Estimates for ideal, clean interfaces

With ML-predicted r2SCAN+rVV10, we obtain for KBr (100) (Fm-3m)/CsHgF3 (100) (Pm-3m) a work of separation of 0.9 J/m².

Calculations on Pm-3m MgAu(100) on F-43m SiGe(110) with ML-predicted r2SCAN+rVV10 (remark: this method failed a lab check: work of separation) yield a work of separation of 2 J/m².

Calculations on Pd16S7 (110) (I-43m)/ZrGe (010) (Pnma) with ML-predicted r2SCAN+rVV10 yield a work of separation of 3.3 J/m².

Calculations on Fd-3m Bi2Ir2O7(100) on Pnma Ni2Si(100) with ML-predicted r2SCAN+rVV10 yield a work of separation of 2.3 J/m².

With ML-predicted r2SCAN+rVV10, we obtain for R3m CsGeI3(11-20) on P31c Ge3N4(10-10) a work of separation of 0.7 J/m².

With ML-predicted r2SCAN+rVV10, we obtain for Co2MnSi (110) (Fm-3m)/NaInSe2 (10-14) (R-3m) (remark: this method failed a lab check: work of separation) a work of separation of 1.2 J/m².

With ML-predicted r2SCAN+rVV10, we obtain for W (111) (Im-3m)/Pd3Te2 (010) (Cmcm) a work of separation of 3.6 J/m².

With ML-predicted r2SCAN+rVV10, we obtain for I4/mmm NbPd3(001) on Pnma NiGe(001) a work of separation of 3.5 J/m².

With ML-predicted r2SCAN+rVV10, we obtain for P63/mmc InGaO3(10-10) on P42/mnm MgF2(110) a work of separation of 0.6 J/m².

With ML-predicted r2SCAN+rVV10, we obtain for the Ta (110)/TaN-terminated ε-TaN-type TaN (11−21) interface (remark: this method has passed no lab check, and failed one on pairs that react) a work of separation of 4.3 J/m².

Calculations on Cmcm NbB(001) on Pnnm CaBr2(110) with ML-predicted r2SCAN+rVV10 (remark: this method failed a lab check: work of separation) yield a work of separation of 0.7 J/m².

With ML-predicted r2SCAN+rVV10, we obtain for the Ca (001)/layered boron nitride-type BN (0001) interface (remark: this method failed its lab check) a work of separation of 0.2 J/m².

Calculations on Nb3Al2C (100) (P4132)/YSb (100) (Fm-3m) with ML-predicted r2SCAN+rVV10 yield a work of separation of 2 J/m².

With ML-predicted r2SCAN+rVV10, we obtain for Ni2B (211) (I4/mcm)/Nb21S8 (110) (I4/m) a work of separation of 4.4 J/m².

Calculations on YbHg (100) (Pm-3m)/Nb (100) (Im-3m) with ML-predicted r2SCAN+rVV10 yield a work of separation of 2.7 J/m².

With ML-predicted r2SCAN+rVV10, we obtain for LaRu2 (111) (Fd-3m)/HgIn (10-14) (R-3m) a work of separation of 2.3 J/m².